Predictions of a model fitted to DFT for materials that may not exist.

Calculations on Sr3ZnSn3 [R-3m] with ML-DFT-r2SCAN yield a ħω_p of 1.33 eV.
With ML-DFT-r2SCAN, we obtain for SrRu2Ge3 [Cmcm] a K0 of 114 GPa.
With ML-DFT-HSE06, we obtain for Rb2SnSeS2 [C2/m] a predicted Eg of 3.02 eV.
With ML-r2SCAN+rVV10, we obtain for a film of Sc(0001) on TiO2(101) (rutile structure) (remark: this method failed a lab check) an interface separation energy of 3.60 J/m2.
Calculations on BaNiPuO6 [P21/c] with ML-r2SCAN+U yield a me* of 8.9 m0.
With ML-DFT-r2SCAN, we obtain for Y8Tm7TiGa8 [P-62m] a K0 of 63 GPa.
Calculations on AgMg(110) on Mo2B(101) (CuAl2 structure) with ML-r2SCAN+rVV10 (remark: this method failed a lab check) yield an interface separation energy of 2.82 J/m2.
Calculations on Mn3PdO8 [R-3m] with ML-r2SCAN, quasi-harmonic to first order yield a mean linear thermal expansion coefficient at 300 K from r2SCAN of 6.7 ×10⁻⁶ K⁻¹.
With ML-r2SCAN+rVV10, we obtain for bilayer Li2ClF(H2O) (remark: this method failed a lab check) a separation energy per unit area of 0.507 J/m2.
Calculations on Ca3(AsO4)2 (tricalcium arsenate) [P21/c] with ML-r2SCAN+U yield a K0 of 71 GPa.
With ML-r2SCAN+U+rVV10, we obtain for C3H3MnTlO6 [P213] a K0 of 23.9 GPa.
With ML-r2SCAN+D3, we obtain for gallium-arsenic-antimony-sulfur glass (46 at.% Ga, 35 at.% As, 11 at.% Sb and 8 at.% S) (remark: a learned potential made the glass) an energy of formation (E_form) of -0.32 eV/atom.
Calculations on Ni(001) on Ga2O3(100) (β-gallia structure) with ML-r2SCAN+rVV10 with HSE06 band edges yield a φBn of 0.48 eV.
With ML-HSE06 + spin-orbit coupling, we obtain for In0.3125Al0.4375Ga0.25P/AlP, coherently strained to (001)-oriented Al0.5Ga0.5P (remark: this method failed a lab check) a valence band offset (In0.3125Al0.4375Ga0.25P relative to AlP) of 0.47 eV.
Calculations on the interface between FeZr and HfO2 with ML-DFT-r2SCAN (remark: a learned potential made the glass; this method failed a lab check) yield an eWF of 3.51 eV.
With ML-DFT-PBEsol, we obtain for BaN2In [Fm-3m] a shear modulus of 24.7 GPa.